Machine-learning estimates, not calculations

Q: What does estimated r2SCAN+rVV10 give for a bcc Cs(110)/rhombohedral TlBiTe2(10-14) junction (remark: this method failed a lab check: work of separation)?
A: The ideal work of separation (W_sep) is 0.75 J m-2.

Task: estimate the estimated r2SCAN+rVV10 result for a fcc Ag(111)/rhombohedral Sb(0001) junction.
Answer: ideal work of separation (W_sep) 1 J m-2

Task: estimate the estimated r2SCAN+rVV10 result for a hexagonal Be(0001)/cubic YbHg(100) junction.
Answer: ideal work of separation (W_sep) 2.58 J m-2

Task: estimate the estimated r2SCAN+rVV10 result for a tetragonal SrGa4(103)/hexagonal SrAgP(10-10) junction (remark: this method failed a lab check: work of separation).
Answer: ideal work of separation (W_sep) 1.1 J m-2

Task: estimate the estimated r2SCAN+rVV10 result for R-3m Bi(0001) on Pm-3m CoAl(100).
Answer: ideal work of separation (W_sep) 2.62 J m-2

Task: estimate the estimated r2SCAN+rVV10 result for a CsCl-type LiTl(110)/cubic Pd3Sn(111) junction.
Answer: ideal work of separation (W_sep) 2.02 J m-2

Task: estimate the estimated r2SCAN+rVV10 result for an orthorhombic Ag3AsS4(010)/monoclinic LuTaO4(010) junction.
Answer: ideal work of separation (W_sep) 0.46 J m-2

Q: What does estimated r2SCAN+rVV10 give for Ce(111) on LiTaO3(10−10) (lithium niobate structure) (remark: this method failed a lab check: a work of adhesion's change between two substrates)?
A: The separation work is 1.86 J m-2.

Q: What does estimated r2SCAN+rVV10 give for P4/mmm TaRu(101) on P6/mmm SrPd5(10-10)?
A: The ideal work of separation (W_sep) is 4.41 J m-2.

Q: What does estimated r2SCAN+rVV10 give for a tetragonal NbTe4(110)/hexagonal MoTe2(0001) junction (remark: this method failed a lab check: work of separation)?
A: The ideal work of separation (W_sep) is 0.23 J m-2.

Q: What does estimated r2SCAN+rVV10 give for a tetragonal InGaAs2(112) [zincblende (110)]/cubic KMgF3(100) junction?
A: The ideal work of separation (W_sep) is 0.29 J m-2.

Q: What does estimated r2SCAN+rVV10 give for a cubic RuAl(110)/hexagonal LaCu2(10-11) junction?
A: The ideal work of separation (W_sep) is 3.07 J m-2.